Surrogate-model predictions

Within ML-r2SCAN+rVV10, tetragonal Ga₂AsP (100) [zincblende (110)] with a cubic NiAl (110) overlayer (remark: this method failed a lab check: work of separation) is found to have a work per unit area to separate the interface into two free surfaces of 1.52 J/m2.

hexagonal Zr₅Si₃ (101̄0) with a cubic Ir (100) overlayer was studied in ML-r2SCAN+rVV10, where its work per unit area to separate the interface into two free surfaces equals 6.22 J/m2.